Task: estimate the ML-r2SCAN with HSE06 band edges result for a Ca5Au2 contact on Si(111), with F segregation (remark: this method failed a lab check).
Answer: n-type Schottky barrier 0.52 eV

Task: estimate the ML-r2SCAN with HSE06 band edges result for Ni3Sn4 on BeTe(001) (remark: this method failed a lab check).
Answer: n-type Schottky barrier 1.82 eV

Task: estimate the ML-r2SCAN with HSE06 band edges result for a MgAg contact on Si(100) (remark: this method failed a lab check).
Answer: n-type Schottky barrier 0.41 eV

Q: What does ML-r2SCAN with HSE06 band edges give for a PtSn contact on 3C-SiC(100) (remark: this method failed a lab check)?
A: The n-type Schottky barrier is 0.74 eV.

Task: estimate the ML-r2SCAN with HSE06 band edges result for a TaB contact on Ge(111) (remark: this method failed a lab check).
Answer: n-type Schottky barrier 0.64 eV

Task: estimate the ML-r2SCAN with HSE06 band edges result for YCu5 on Si(001), with segregated Be (remark: this method failed a lab check).
Answer: n-type Schottky barrier 0.30 eV

Q: What does ML-r2SCAN with HSE06 band edges give for an YB12 contact on BeTe(001) (remark: this method failed a lab check)?
A: The n-type Schottky barrier is 1.47 eV.

Task: estimate the ML-r2SCAN with HSE06 band edges result for YRh2 on GaSb(001) (remark: this method failed a lab check).
Answer: n-type Schottky barrier 0.19 eV

Q: What does ML-r2SCAN with HSE06 band edges give for CrSi on Si(111), with segregated H (remark: this method failed a lab check)?
A: The n-type Schottky barrier is 0.47 eV.

Task: estimate the ML-r2SCAN with HSE06 band edges result for a Hf5Si3 contact on Si(111) (remark: this method failed a lab check).
Answer: n-type Schottky barrier 0.43 eV

Task: estimate the ML-r2SCAN with HSE06 band edges result for RhO2 on α-Ga2O3(11-20) (remark: this method failed a lab check).
Answer: n-type Schottky barrier 2.18 eV

Task: estimate the ML-r2SCAN with HSE06 band edges result for a Hf4CuSi4 contact on AlGaN2(0001) (remark: this method failed a lab check).
Answer: n-type Schottky barrier 1.06 eV